1. ordered InAs0.9375P0.0625 (I-43m, no. 217): ML-r2SCAN+rVV10 modulus of rigidity (G) 29 GPa
2. MnPbO3 (manganese lead oxide) (R-3, no. 148), (0001) slab: an ML model of the study of adsorption in HSE06 (starting from r2SCAN's structures) HSE06 adsorption energy of OH 1.8 eV
3. Nb3In (P4/mmm), (102) surface: ML-DFT-r2SCAN H adsorption energy (r2SCAN) -1.1 eV
4. Zr2Ti2Sn10C5 (zirconium titanium tin carbide) (R-3m, no. 166): ML-DFT-r2SCAN electrical resistivity at 300 K 22 micro-ohm cm
5. film of Zr3GeO8(001) (I-42m) on ZrCoBi(110) (F-43m): ML-r2SCAN+rVV10 (remark: this method failed a lab check) work of interfacial separation 1.8 J/m^2
6. SrTe3O8 (P42/m, no. 84), Al-on-O substitution (Al_O), at the defect's most favorable μ limit: ML-r2SCAN with HSE06 band edges (remark: further charges may be stable) midgap formation energy 5.9 eV
7. La-Rh-Pd compound La8RhPd5 (I4mm, no. 107), Pd/Rh site exchange, charge: 0: ML-DFT-r2SCAN antisite pair formation energy (nearby sites) -0.1 eV
8. KGe3As3 (P21/c): ML-DFT-r2SCAN hole effective mass 0.7 m_e